Pnma SrY₂O₄(101) with a R3̄ Mo₃Te₄(112̄0) overlayer, lattice match 3 by ML-r²SCAN+rVV10 (remark: this method failed a lab check) -> separation work 0.7 J/m^2